Estimated by a model fitted to DFT

formula & theory & remark & work of separation [J m⁻²] \\
\hline
cubic Rb₃AuO (110)/tetragonal ZnSiAs₂ (110) interface & ML-predicted r2SCAN+rVV10 & - & 0.39 \\
tetragonal Hf₃Te₂ (001)/cubic ZrC (100) interface & ML-predicted r2SCAN+rVV10 & - & 0.52 \\
cubic ScPd₃ (110)/orthorhombic RuB₂ (110) interface & ML-predicted r2SCAN+rVV10 & - & 3.85 \\
Hf-terminated SrHfO₃ (010) (orthorhombic perovskite structure)–Cd (0001) interface & ML-predicted r2SCAN+rVV10 & this method failed a lab check: a work of adhesion's change between two substrates & 0.68 \\
cubic ScAl₃ (110)/tetragonal CuAlSe₂ (101) interface & ML-predicted r2SCAN+rVV10 & this method failed a lab check: work of separation & 1.5 \\
hexagonal Na₃As (0001)/orthorhombic RbO (001) interface & ML-predicted r2SCAN+rVV10 & - & 0.22 \\
orthorhombic LaRh (010)/NiAs-type RhTe (10-11) interface & ML-predicted r2SCAN+rVV10 & - & 2.18 \\
R-3c Cr2O3(01-12) on R-3c NdAlO3(10-14) & ML-predicted r2SCAN+rVV10 & - & 1.87 \\
Pmmn Cu3Sn(021) on P21/c As2S3(010) & ML-predicted r2SCAN+rVV10 & this method failed a lab check: work of separation & 0.68 \\
C2/m NbTe2(20-1) on Fm-3m K2Se(111) & ML-predicted r2SCAN+rVV10 & this method failed a lab check: work of separation & 0.29 \\
R-3m CaCN2(11-20) on Pnma CaZrO3(010) & ML-predicted r2SCAN+rVV10 & - & 1.01 \\
trigonal CaMg₂N₂ (0001)/tetragonal CsAgO (110) interface & ML-predicted r2SCAN+rVV10 & - & 0.53 \\
rhombohedral SrSn₂As₂ (0001)/cubic Mg₃NF₃ (100) interface & ML-predicted r2SCAN+rVV10 & this method failed a lab check: work of separation & 0.29 \\
P63/m Si3N4(0001) on P-3m1 CaMg2As2(0001) & ML-predicted r2SCAN+rVV10 & - & 2.54 \\
tetragonal CuGaSe₂ (110)/rhombohedral BiAlO₃ (11-20) interface & ML-predicted r2SCAN+rVV10 & - & 1.19 \\
hexagonal Ti₂GaC (0001)/orthorhombic IrSi (010) interface & ML-predicted r2SCAN+rVV10 & - & 5.07 \\